# Values estimated by a neural network for materials that may not exist (not calculations)

The (110) surface of FeCr2Se4 (C2/m) (from the bulk band edges) was studied in ML-HSE, where its ionization potential equals 5.82 eV.

The (131) surface of monoclinic ordered K0.5Rb1.5Si0.5Ge1.5S5 (C2/c) (from the bulk band edges) was studied in ML-r2SCAN+rVV10, where its ionization potential equals 5.44 eV.

Within ML-HSE, the (021) surface of orthorhombic Mn(OH)Cl (Pnma) (from the bulk band edges) is found to have an ionization potential of 7.03 eV.

The (113) surface of monoclinic Ca2(O2)F2 (C2/m) (from the bulk band edges) was studied in ML-HSE, where its ionization potential equals 6.15 eV.

The (110) surface of orthorhombic BaV2O6 (Pbam) (from the bulk band edges) was studied in ML-HSE, where its ionization potential equals 7.30 eV.

The (101) surface of monoclinic PtSnO4(CO2) (P2/m) (from the bulk band edges) was studied in ML-HSE, where its ionization potential equals 8.36 eV.

Within ML-r²SCAN, the (10-11) surface of rhombohedral NaAsTe (R-3) (from the bulk band edges) is found to have an ionization potential of 4.62 eV.

Within ML-r²SCAN, the (20-25) surface of Ca2SeTe (R-3m) (from the bulk band edges) is found to have an ionization potential of 4.84 eV.

The (010) surface of SrTi4P6Se12O12 (Fdd2) (from the bulk band edges) was studied in ML-r²SCAN, where its ionization potential equals 6.33 eV.

The (010) surface of SrIn2O4 (P21/c) (from the bulk band edges) was studied in ML-HSE, where its ionization potential equals 6.77 eV.

Within ML-r²SCAN, the (11-1) surface of monoclinic YNbO4 (C2/c) (from the bulk band edges) is found to have an ionization potential of 5.82 eV.

The (001) surface of monoclinic GaSi4H3Se (P2_1/m) (from the bulk band edges) was studied in ML-r²SCAN, where its ionization potential equals 5.21 eV.